crystalline W3ZrC4 electrode on a-HfO2, with 7 interfacial O atoms per nm² | ML-DFT-r2SCAN (remark: a learned potential made the glass; this method failed a lab check) | effective workfunction Φ_eff 4.11 eV
crystalline TiZrC2 electrode on a-HfSiO4 | ML-DFT-r2SCAN (remark: a learned potential made the glass; this method failed a lab check) | effective workfunction Φ_eff 4.83 eV
LuTc electrode on a-Al2O3 | ML-DFT-r2SCAN (remark: a learned potential made the glass; this method failed a lab check) | effective workfunction Φ_eff 3.45 eV
crystalline Zr3Mo electrode on a-Al2O3 | ML-DFT-r2SCAN (remark: a learned potential made the glass; this method failed a lab check) | effective workfunction Φ_eff 3.63 eV